Estimated by a model fitted to DFT

| Crystal | Functional | Remark | Result |
|---|---|---|---|
| SrTl (110) (Pm$\bar{3}$m) on IrO$_{2}$ (100) (P4$_{2}$/mnm) | surrogate r2SCAN+rVV10 | - | separation work 2.83 J m-2 |
| Pnma ZrGe(110) on Pnma NdGaO3(001) | surrogate r2SCAN+rVV10 | this method failed a lab check: work of separation | separation work 1.98 J m-2 |
| P63/mmc Ho(0001) on I41md TaP(103) | surrogate r2SCAN+rVV10 | - | separation work 3.35 J m-2 |
| P63/mmc SrAgP(0001) on I41/a CaWO4(112) | surrogate r2SCAN+rVV10 | - | separation work 0.97 J m-2 |
| CuZn(110) on SnO2(101) (rutile structure) | surrogate r2SCAN+rVV10 | this method failed a lab check: a work of adhesion's change between two substrates | ideal work of separation (W$_{sep}$) 1.78 J m-2 |
| K$_{2}$PtS$_{2}$ (011) (Immm) on BaSiO$_{3}$ (001) (P2$_{1}$2$_{1}$2$_{1}$) | surrogate r2SCAN+rVV10 | - | separation work 0.7 J m-2 |
| Pm-3m NiAl(111) on P-31m InSiTe3(0001) | surrogate r2SCAN+rVV10 | this method failed a lab check: work of separation | separation work 1.57 J m-2 |
| ErMg (100) (Pm$\bar{3}$m) on In (101) (I4/mmm) | surrogate r2SCAN+rVV10 | - | separation work 2.31 J m-2 |
| HfB$_{12}$ (111) (Fm$\bar{3}$m) on Te$_{4}$O$_{9}$ (0001) (R$\bar{3}$) | surrogate r2SCAN+rVV10 | this method failed a lab check: work of separation | separation work 2.31 J m-2 |
| Ti$_{2}$O (0001) (P$\bar{3}$m1) on ZrMo$_{2}$O$_{8}$ (20$\bar{1}$) (C2/c) | surrogate r2SCAN+rVV10 | this method failed a lab check: work of separation | separation work 5.04 J m-2 |
| MoSi$_{2}$ (001) (molybdenum disilicide structure) covered by La (111) | surrogate r2SCAN+rVV10 | this method has passed no lab check, and failed one on pairs that react | ideal work of separation (W$_{sep}$) 3.33 J m-2 |
| ZnGeP$_{2}$ (100) (I$\bar{4}$2d) on KPrO$_{2}$ (10$\bar{1}$4) (R$\bar{3}$m) | surrogate r2SCAN+rVV10 | - | separation work 0.77 J m-2 |
| Fm-3m Pb(110) on R-3m LiPb(11-20) | surrogate r2SCAN+rVV10 | - | separation work 0.93 J m-2 |
| ScSi (010) (Cmcm) on RbDyS$_{2}$ (10$\bar{1}$4) (R$\bar{3}$m) | surrogate r2SCAN+rVV10 | this method failed a lab check: work of separation | separation work 1.2 J m-2 |
| HfB$_{2}$ (0001) (P6/mmm) on PdCoO$_{2}$ (01$\bar{1}$2) (R$\bar{3}$m) | surrogate r2SCAN+rVV10 | - | separation work 4.44 J m-2 |
| Pm-3m SrMg(100) on P213 CoSi(100) | surrogate r2SCAN+rVV10 | - | separation work 2.58 J m-2 |